Machine-learning estimates, not calculations

B occupying one Zr site and one H atom in an interstitial position on neighbouring sites in m-ZrO2 was studied in ML-estimated HSE06, where its fixed-charge binding energy for B_Zr(-1) + H_i(-1) → B_Zr–H_i(-2) equals 1.07 eV.
Within ML-estimated HSE06, P on In's site next to interstitial Li in zinc-blende InP [F-43m] is found to have a fixed-charge binding energy (q = +3) of -0.64 eV.
The As monovacancy adjacent to Ti substituting for Ga in zinc-blende GaAs [F-43m] was studied in ML-estimated HSE06, where its binding energy with pair and constituents neutral equals 0.99 eV.
A V_Al vacancy next to a Li_i interstitial in wurtzite AlN [P63mc] was studied in surrogate HSE06, where its binding energy (positive if they attract) (v_Al(-3) + Li_i(+1) → v_Al–Li_i(-2)) equals 3.89 eV.
The Fe_Ga-Cl_i complex in wurtzite GaN was studied in ML-predicted HSE06, where its energy lowering upon pairing, Fe_Ga(0) + Cl_i(0) → Fe_Ga–Cl_i(0) equals 1.02 eV.
Within surrogate HSE06, a H_i interstitial next to a Mn interstitial in hexagonal La2O3 is found to have an energy released by the reaction H_i(-1) + Mn_i(-1) → H_i–Mn_i(-2) of 0.14 eV.
As on the S site paired with C at a S site in zinc-blende ZnS was studied in ML-estimated HSE06, where its binding energy of the pair in charge state 0 equals 0.95 eV.
Cl at a site normally held by P in the first coordination shell of the Nb_Ga substitutional defect in zinc-blende GaP was studied in ML-HSE06, where its binding energy at E_F = the valence band's top equals -1.02 eV.